Formula	Symmetry	Functional	Result
Cs3ScS3	C2/m	ML-r²SCAN+rVV10	estimated least direct gap 3.0 eV
LaGaAs2	C2221	ML-r²SCAN+rVV10	interband ε2 (2 eV) 12